# Machine-learning estimates for real and hypothetical materials (not simulated directly)

With ML-HSE06, we obtain for tetragonal Na9O3(PO4) in I4/m, No. 87 an ion-clamped dielectric constant of 2.4.

Calculations on monoclinic CsTh2(SbO4)3 in C2/c, No. 15 with ML-r²SCAN yield an ion-clamped dielectric constant of 3.8.

With ML-HSE06, we obtain for orthorhombic Cs6Na3Ta3V2S16 in Fddd, No. 70 an ion-clamped dielectric constant of 3.7.

Calculations on orthorhombic Bi4Te3SBr4 in Fdd2, No. 43 with ML-HSE06 yield an ion-clamped dielectric constant of 9.

With ML-r²SCAN and PBEsol, we obtain for Ca12PrTa3Si3O15 in P21 an ion-clamped dielectric constant of 9.

With ML-r²SCAN, we obtain for Bi2Mg4O9 in P21 an ion-clamped dielectric constant of 4.3.

Calculations on tetragonal Sc2BeZnGa2S8 in I-42d, No. 122 with ML-r²SCAN and r²SCAN+rVV10 yield an ion-clamped dielectric constant of 6.1.

With ML-HSE06, on the structure from r²SCAN+U, we obtain for triclinic Na2Mg2Fe4Te8O in P-1, No. 2 an ion-clamped dielectric constant of 7.6.

With ML-HSE06, we obtain for MgO2 in C2/c an ion-clamped dielectric constant of 2.8.

With ML-r²SCAN, we obtain for triclinic (NH4)2Mg(NH3)2(C2O4)Cl2 in P-1, No. 2 a r2SCAN high-frequency relative permittivity of 2.4.

With ML-HSE06, we obtain for orthorhombic CsSmCoOF6 in Pbam, No. 55 an ion-clamped dielectric constant of 2.6.

With ML-HSE06, we obtain for monoclinic Ca4YSc9O21 in C2/m, No. 12 an ion-clamped dielectric constant of 3.7.

With ML-HSE06, on the structure from r²SCAN+rVV10, we obtain for SrIn2Se4 in Fddd an ε∞ (HSE06) of 5.8.

With ML-HSE06, we obtain for tetragonal CaSnGe2Se4 in P-4m2, No. 115 an ion-clamped dielectric constant of 20.

With ML-HSE06, we obtain for tetragonal Cu6TaVTe8 in P-4m2, No. 115 an ion-clamped dielectric constant of 9.

Calculations on FeTl5F8 in I-4m2 with ML-HSE06 yield an ion-clamped dielectric constant of 3.4.

With ML-HSE06, on the structure from r²SCAN+U, we obtain for orthorhombic Dy2W3O12 in Pbcn, No. 60 an ion-clamped dielectric constant of 2.6.

With ML-HSE06, on the structure from r²SCAN+rVV10, we obtain for monoclinic Tl2In3P5 in C2/m, No. 12 an ε∞ (HSE06) of 13.

With ML-r²SCAN, we obtain for monoclinic CaGa2O4 in P2_1, No. 4 a r2SCAN high-frequency relative permittivity of 3.2.

With ML-r²SCAN, we obtain for monoclinic CsC2N5 in C2/c, No. 15 an ion-clamped dielectric constant of 2.4.

Calculations on triclinic Sr6Sc4In2O15 in P1, No. 1 with ML-HSE06, on the structure from r²SCAN yield an ion-clamped dielectric constant of 3.7.

Calculations on RbZrTe2N5 in Cc with ML-r²SCAN yield a r2SCAN high-frequency relative permittivity of 6.0.

With ML-r²SCAN and PBEsol+U, we obtain for Lu8Hf3Se18 in C2/m an ion-clamped dielectric constant of 7.8.

With ML-PBE0, we obtain for In3SbO6 in R-3 an ion-clamped dielectric constant of 4.8.